None of the values below was calculated or measured; each is a machine-learned estimate of what the named method would yield. Some random noise has been added.

The estimated r²SCAN+rVV10 number for the relaxed work of adhesion of the Rh(001)/HfO2(001) (tetragonal zirconia structure) stack with 12.6 atoms of F per square nanometre between the layers (remark: this method failed a lab check: a work of adhesion's change between two substrates) is about 0.7 J/m².
For reference, the estimated r²SCAN+rVV10 impurity-modified work of separation for the TiN(001)/Ti-terminated Ti3AlC2(0001) (312 MAX structure) stack with O at 0.14 monolayer coverage between the layers (remark: this method has passed no lab check, and failed one on pairs that react) is 1.7 J/m².
This section concerns Se at a site normally held by Si where Y meets Si(110) (remark: an idealized interface), whose minimum segregation energy (interface minus semiconductor interior, at the most favourable site) in estimated r2SCAN meta-GGA is -2.98 eV.
Estimated HSE06 hybrid DFT | the Hf–F complex (Hf$_{i}$–F$_{i}$) in diamond-cubic germanium (Fd$\bar{3}$m) | binding energy (positive if they attract) (between neutral defects) | 1.6 eV
The estimated HSE06 hybrid DFT E_bind for neutral defects (positive means attraction) for a lithium interstitial defect neighboring a fluorine interstitial defect in tetragonal strontium titanate (#140) is 3.4 eV.
Result for a vacancy of N next to interstitial Ag in beta-Si3N4 (P63/m), estimated HSE06 hybrid DFT level, association energy (isolated defects minus complex) for neutral defects: about 2.8 eV.
Applied to one Co atom in an interstitial position bound to the Ga4V complex in diamond-cubic Ge (Fd-3m), estimated HSE06 hybrid DFT gives the neutral-interstitial binding energy as 2.18 eV.
This section concerns the C_i defect at the plane of contact between amorphous Lu0.8Ti0.2O1.6 and Si(100) (remark: an idealized interface; a learned potential made the glass), whose best-site segregation energy in estimated r2SCAN meta-GGA is about -0.9 eV.
If estimated r2SCAN meta-GGA is used for Zn at a site normally held by Si located at the SiGe(100)/CoSi boundary (remark: an idealized interface), the resulting segregation energy (minimum dopant energy over interface sites minus its energy within the semiconductor) is about -1.1 eV.
Turning to the (Bi<sub>O</sub> + Hf<sub>i</sub>) complex in alpha-Al<sub>2</sub>O<sub>3</sub> (R-3c, No. 167), the estimated HSE06 hybrid DFT E<sub>bind</sub> for neutral pair from neutral constituents (positive if bound) amounts to 5.94 eV.
